Estimates, from a fitted model

# ML-estimated band gap [eV]
Si0.05Ge0.95: 0.77
gadolinium scandium sulfide (Gd1.7Sc2.3S6): 1.98
Na0.5GePb1.74Ba0.01S4: 2.07
barium europium iron sulfide (Ba0.8Eu0.2Fe2S3): 0.38
ReSO0.08Se0.92: 1.20
Ce0.97Gd0.03O2: 3.23
PbLa2PtO5: 2.29
I-4 KCuHgSn0.03Ge0.97S4: 1.85
Sm3AgGeS7: 2.49
Pnma PtZrS3: 1.24
niobium chromium scandium sulfide (Nb2Cr0.2Sc0.8S4): 0.49
K2MnGe2Se6: 1.89
intermetallic Cs0.9Rb0.1: 3.37
CuIn0.8Ga0.2Se2: 1.10
P4/nmm CaCuFTe: 2.71
potassium titanium osmium bromide (KTi6OsBr12): 1.18
lutetium aluminum oxide (Lu1.9Al0.1O3): 5.86
FeSbTe: 0.17
Tl2GeAs2Se6: 1.32
Ba3OSe2: 3.12
Ag6PO5Cl: 2.19
hafnium tin telluride (HfSnTe4): 0.40
Ba(CoO2)2: 1.22
P21 H7C7ClO: 3.62